Surrogate-model predictions

Within surrogate r2SCAN+rVV10, a CoAl(110)/Ti2AlN(0001) junction is found to have a work of separation of 4.92 J m⁻².